K$_5$Li$_2$Co$_3$HO$_{13}$ (P$\bar{1}$) by ML-DFT-r2SCAN => magnetization M 0.001 μB per atom
Sc$_5$RhIn$_4$ (P4/mmm) by ML-DFT-r2SCAN => daylight transmittance of a 10 nm film 27.7 %